Estimates, from a fitted model

Table. ML-estimated Young's modulus E [GPa].
intermetallic GaW<sub>3</sub> is 370